# Surrogate-model predictions for known or invented materials (not simulated directly)

At the ML-r2SCAN with HSE06's shift level, melt-quenched amorphous As20Se54Zn26 (remark: a learned potential made the glass; this method failed a lab check) shows an estimated Tauc gap of 1.7 eV.
According to ML-r2SCAN with HSE06's shift, amorphous K13Se87 (remark: a learned potential made the glass; this method failed a lab check) has an estimated Tauc gap of 1.5 eV.
At the ML-r2SCAN with HSE06's shift level, amorphous Si14S32W54 (remark: a learned potential made the glass; this method failed a lab check) shows an estimated Tauc gap of 2.5 eV.
According to ML-r2SCAN with HSE06's shift, melt-quenched amorphous Ge0.55K0.24Ba0.21O1.43 (remark: a learned potential made the glass; this method failed a lab check) has an estimated Tauc gap of 4.4 eV.
According to ML-r2SCAN with HSE06's shift, melt-quenched amorphous La0.83Y0.11Al0.06O1.5 (remark: a learned potential made the glass; this method failed a lab check) has an estimated Tauc gap of 5.0 eV.
According to ML-r2SCAN with HSE06's shift, amorphous Sb39Te25Se36 (remark: a learned potential made the glass; this method failed a lab check) has an estimated Tauc gap of 1.0 eV.
At the ML-r2SCAN with HSE06's shift level, melt-quenched amorphous Ge28Se63Sn9 (remark: a learned potential made the glass; this method failed a lab check) shows an estimated Tauc gap of 1.3 eV.
According to ML-r2SCAN with HSE06's shift, melt-quenched amorphous Hf0.49Y0.45Al0.06O1.745 (remark: a learned potential made the glass; this method failed a lab check) has an estimated Tauc gap of 5.5 eV.
At the ML-r2SCAN with HSE06's shift level, melt-quenched amorphous AlYScOxNy (Al:Y:Sc = 66:19:15, O:N = 55:45) (remark: a learned potential made the glass; this method failed a lab check) shows an estimated Tauc gap of 4.1 eV.
According to ML-r2SCAN with HSE06's shift, amorphous Co39Al36Si19Mg6 oxide (remark: a learned potential made the glass; this method failed a lab check) has an estimated Tauc gap of 4.3 eV.
At the ML-r2SCAN with HSE06's shift level, a-InWZnSnOx (In:W:Zn:Sn = 46:28:13:13) (remark: a learned potential made the glass; this method failed a lab check) shows an estimated Tauc gap of 3.5 eV.
At the ML-r2SCAN with HSE06's shift level, melt-quenched amorphous Zn0.36In0.35W0.23Sn0.06O1.695 (remark: a learned potential made the glass; this method failed a lab check) shows an estimated Tauc gap of 3.4 eV.
At the ML-r2SCAN with HSE06's shift level, melt-quenched amorphous Zr0.47Ti0.26Hf0.18Ta0.09O2.045 (remark: a learned potential made the glass; this method failed a lab check) shows an estimated Tauc gap of 4.4 eV.
At the ML-r2SCAN with HSE06's shift level, amorphous Hf57Sc43 oxide (remark: a learned potential made the glass; this method failed a lab check) shows an estimated Tauc gap of 5.4 eV.
According to ML-r2SCAN with HSE06's shift, amorphous Ta64Pb28Ge8 oxide (remark: a learned potential made the glass; this method failed a lab check) has an estimated Tauc gap of 4.3 eV.
According to ML-r2SCAN with HSE06's shift, melt-quenched amorphous Al0.53Ba0.21Hf0.15Sr0.11O1.415 (remark: a learned potential made the glass; this method failed a lab check) has an estimated Tauc gap of 5.5 eV.
According to ML-r2SCAN with HSE06's shift, amorphous Hf55Si45 oxynitride with 40% N (remark: a learned potential made the glass; this method failed a lab check) has an estimated Tauc gap of 3.9 eV.
According to ML-r2SCAN with HSE06's shift, melt-quenched amorphous Si0.8Sn0.2O2 (remark: a learned potential made the glass; this method failed a lab check) has an estimated Tauc gap of 4.7 eV.
According to ML-r2SCAN with HSE06's shift, amorphous Si91Zr4Al3B2 oxide (remark: a learned potential made the glass; this method failed a lab check) has an estimated Tauc gap of 6.4 eV.
At the ML-r2SCAN with HSE06's shift level, melt-quenched amorphous La0.5Hf0.24Y0.16Zr0.1O1.67 (remark: a learned potential made the glass; this method failed a lab check) shows an estimated Tauc gap of 5.3 eV.
At the ML-r2SCAN with HSE06's shift level, melt-quenched amorphous Si0.67Zn0.25Ge0.08O1.75 (remark: a learned potential made the glass; this method failed a lab check) shows an estimated Tauc gap of 4.9 eV.
At the ML-r2SCAN with HSE06's shift level, amorphous Si95P5 oxynitride with 94% N (remark: a learned potential made the glass; this method failed a lab check) shows an estimated Tauc gap of 4.6 eV.
According to ML-r2SCAN with HSE06's shift, amorphous Ni40Si34Nb16Ga10 oxide (remark: a learned potential made the glass; this method failed a lab check) has an estimated Tauc gap of 4.5 eV.
At the ML-r2SCAN with HSE06's shift level, melt-quenched amorphous Zr0.47Hf0.34Si0.19O2 (remark: a learned potential made the glass; this method failed a lab check) shows an estimated Tauc gap of 5.3 eV.
According to ML-r2SCAN with HSE06's shift, amorphous Ti57Ta25Zn18 oxide (remark: a learned potential made the glass; this method failed a lab check) has an estimated Tauc gap of 4.2 eV.
At the ML-r2SCAN with HSE06's shift level, amorphous In82Si12Ge6 oxide (remark: a learned potential made the glass; this method failed a lab check) shows an estimated Tauc gap of 2.4 eV.
At the ML-r2SCAN with HSE06's shift level, melt-quenched amorphous Hf0.72W0.19Nb0.09O2.235 (remark: a learned potential made the glass; this method failed a lab check) shows an estimated Tauc gap of 4.1 eV.
According to ML-r2SCAN with HSE06's shift, melt-quenched amorphous Si0.48Ca0.23Mg0.18B0.11O1.535 (remark: a learned potential made the glass; this method failed a lab check) has an estimated Tauc gap of 6.4 eV.
At the ML-r2SCAN with HSE06's shift level, melt-quenched amorphous La0.7Nb0.23Si0.07O1.765 (remark: a learned potential made the glass; this method failed a lab check) shows an estimated Tauc gap of 4.7 eV.
At the ML-r2SCAN with HSE06's shift level, melt-quenched amorphous Ge17Se45Sn9Ta29 (remark: a learned potential made the glass; this method failed a lab check) shows an estimated Tauc gap of 1.7 eV.
According to ML-r2SCAN with HSE06's shift, melt-quenched amorphous Ta0.4Nb0.31Ge0.16La0.13O2.29 (remark: a learned potential made the glass; this method failed a lab check) has an estimated Tauc gap of 4.5 eV.
At the ML-r2SCAN with HSE06's shift level, melt-quenched amorphous Mg7Se48Te45 (remark: a learned potential made the glass; this method failed a lab check) shows an estimated Tauc gap of 0.8 eV.